Properties predicted by machine learning for possibly hypothetical materials (not calculations).

Calculations on melt-quenched amorphous (In₂O₃)₀.₂₄(SiO₂)₀.₄₄₂(SnO₂)₀.₂₆(Ga₂O₃)₀.₀₅₈ with ML-r²SCAN+rVV10 (remark: a learned potential made the glass) yield a density of 5.11 g/cm3.
Calculations on hexagonal ZrSrIn in No. 189 with ML-r²SCAN yield an intrinsic resistivity at 300 K of 134 μΩ-cm.
Calculations on a molybdenum(111) contact to monolayer MoSSe (S side down) with ML-r²SCAN+rVV10 with HSE06 band edges (remark: this method failed a lab check) yield an electron Schottky barrier of 0.70 eV.
With ML-r²SCAN, we obtain for the interface between iridium monosilicide and O-terminated diamond(001) an interface energy E_int of -1.01 J/m2.